Estimates, from a fitted model

Table. ML-estimated highest optical phonon frequency [THz].
Fe0.63Ir0.37O2: 22.6
SnGeO3: 21.6
La2Fe2O5 (lanthanum iron oxide): 18.7
PbBi0.2Sb1.8Te4: 4.58
Cs2LiTlI6 (cesium lithium thallium iodide): 5.81
Mn0.9Rh0.1Sb (manganese rhodium antimonide): 6.60
P2N3: 36.3
Ca2ZnAsN: 17.3
TiFeBiSrO6: 22.0
Bi0.69Sr0.31AlO2.925: 25.8
Zn0.72Mn0.28S (zinc manganese sulfide): 10.0
Ni2MoO4: 22.1
BaNbS3 (barium niobium sulfide) (P63/mmc): 12.0
K2NiC2 (potassium nickel carbide): 54.4
Rb2WF6 (rubidium tungsten fluoride): 17.9
Al0.89B1.92O0.08: 29.8